Estimates, from a fitted model

Columns: ML-estimated energy gap [electron volts]; ML-estimated elastic modulus E [GPa]; ML-estimated Debye temperature Θ_D [K]; ML-estimated modulus of rigidity [GPa]
Pb2RuS4 | 0.58 47 180 19
ordered YI0.75Cl0.25O | 4.78 58 230 24
Sr0.99Ba0.01CdSnTe4 | 1.05 33 150 13
HfYAgS4 | 1.90 65 240 25
DyNa2Te4Cu3 | 1.03 43 190 17
ordered TlSn0.5Ge0.5Cl3 (Pm-3m) | 3.10 19 140 7.5
CaZrO0.24S2.76 | 2.27 90 350 39
LiInOS | 3.38 66 330 26
Ca0.88Cd0.12O | 5.47 180 570 73
ZnSnGaN3 | 1.88 210 490 80
Cs2CrSnI4Cl5 | 1.59 15 120 5.8
Sn2Al2Ba2O9 | 4.01 130 420 52
Si0.92Ge0.08S2 (P21/c) | 3.57 27 260 11
Li2GePbO0.05S3.95 | 2.43 51 250 20
Al6SnSe10 | 2.86 45 230 17
Ge0.9Sn0.1Te | 0.62 49 210 19